Rough figures, taken from calculations and perturbed at random

4H-SiC, Be_Si substitution next to an extra, interstitial H atom | approximate HSE06 | binding energy of the pair in charge state -1: 2.96 eV
A-La2O3, single Al atom replacing La adjacent to substitutional Hf on the La site | approximate HSE06 | energy lowering upon pairing, Al_La(0) + Hf_La(+1) → Al_La–Hf_La(+1): 0.33 eV
β-Si3N4, P_Si-V_N pair | approximate HSE06 (remark: P_Si–v_N can rearrange into a lower defect) | binding energy evaluated at the valence band's top: -1.01 eV
polar orthorhombic HfO2, 1NN complex of Sr substituting for Hf with a single F atom replacing O | approximate HSE06 (remark: the host may rearrange around F_O–Sr_Hf(+1)) | complex binding energy for total charge +1: 0.24 eV
monoclinic ZrO2, Ge occupying one Zr site with Mg on the Zr sublattice as its nearest neighbour | approximate HSE06 (remark: the host may rearrange around Ge_Zr–Mg_Zr(0)) | energy gain upon Ge_Zr(0) + Mg_Zr(0) → Ge_Zr–Mg_Zr(0): 0.72 eV
wurtzite AlN, Ti on Al's site next to Zn on Al's site | approximate HSE06 | binding energy (positive if they attract) (Ti_Al(+1) + Zn_Al(0) → Ti_Al–Zn_Al(+1)): 0.12 eV
hexagonal GeO2, single Hf atom replacing Ge directly beside a vacant Ge site | approximate HSE06 (remark: the host may rearrange around Hf_Ge–v_Ge(+1); v_Ge can rearrange into a lower defect) | binding energy (positive if they attract) (Hf_Ge(+1) + v_Ge(0) → Hf_Ge–v_Ge(+1)): 2.15 eV
HfZrO4 in Pc, nearest-neighbor pair of nitrogen replacing an oxygen atom and aluminum substituting for hafnium, an ordered alloy | approximate HSE06 | energy lowering upon pairing, Al_Hf(-1) + N_O(+4) → Al_Hf–N_O(+3): 3.35 eV
Si-I, complex of a Bi_Si substitution and bismuth at a silicon site | approximate HSE06 | charge-conserving binding energy for Bi_Si(+1) + Bi_Si(+1) → Bi_Si–Bi_Si(+2): -0.53 eV
alpha-quartz SiO2, first-neighbour pair formed by the F_O substitutional defect and the B-on-Si substitution | approximate HSE06 (remark: B_Si–F_O(-2) has rearranged away from the named sites) | complex binding energy, B_Si(-1) + F_O(-1) → B_Si–F_O(-2): -1.26 eV
wurtzite GaN, P on N's site next to interstitial N | approximate HSE06 | pair binding energy at total charge +1: -0.01 eV
bulk hexagonal BN, Mg in place of one B atom next to a vacancy on the B site | approximate HSE06 (remark: Mg_B–v_B(-3) may not be converged; Mg_B–v_B can rearrange into a lower defect; v_B can rearrange into a lower defect) | complex binding energy, Mg_B(-1) + v_B(-2) → Mg_B–v_B(-3): 0.66 eV
beta-Ga2O3, Al on Ga's site next to Mg on Ga's site | approximate HSE06 | binding energy (positive if they attract) (Al_Ga(0) + Mg_Ga(0) → Al_Ga–Mg_Ga(0)): -0.49 eV
bixbyite In2O3, interstitial H as a nearest neighbour of a single Zn atom replacing In | approximate HSE06 | pair binding energy at total charge +1: 0.65 eV
wurtzite ZnO, complex of a N_O substitution and S at an O site | approximate HSE06 (remark: N_O–S_O can rearrange into a lower defect) | binding energy (positive if they attract) (N_O(+2) + S_O(0) → N_O–S_O(+2)): 1.39 eV
zinc-blende GaP, extra, interstitial H atom beside the P vacancy | approximate HSE06 (remark: v_P–H_i can rearrange into a lower defect; v_P can rearrange into a lower defect) | fixed-charge binding energy for v_P(+1) + H_i(+1) → v_P–H_i(+2): 1.43 eV
zinc-blende GaAs, N occupying one As site and an interstitial Li atom side by side | approximate HSE06 | binding energy (positive if they attract) (Fermi level at the valence band's top): -0.69 eV
α-Al2O3 in R-3c, Ti in place of one Al atom paired with an Y atom occupying an Al site | approximate HSE06 | binding energy (positive if they attract) (between neutral defects): -0.25 eV
bulk 2H-MoS2, O_S-Ti_Mo complex | approximate HSE06 | binding energy associated with O_S(0) + Ti_Mo(-2) → O_S–Ti_Mo(-2): 0.31 eV